Surrogate-model predictions

We ran ML-HSE06 hybrid DFT on Mn on Zn's site next to a vacancy of Zn in wurtzite ZnO (space group P63mc) and found that its pair binding energy ($\mathrm{Mn_{Zn}}^{×}$ + $\mathrm{V_{Zn}}$′′ → ($\mathrm{Mn_{Zn}}$-$\mathrm{V_{Zn}}$)′′, > 0 is attractive) is 0.18 eV.
We ran ML-estimated HSE06 hybrid DFT on Al on the C site next to vanadium on the Si site in 4H-silicon carbide (remark: shallow levels aren't counted) and found that its (0/-1) defect level above the top of the valence band is 2.12 eV.